Estimates for ideal, clean interfaces

ML-r²SCAN+rVV10 gives β′-NbRu(111) with a hexagonal Zr(10-11) overlayer a W_sep of 4.56 J m-2.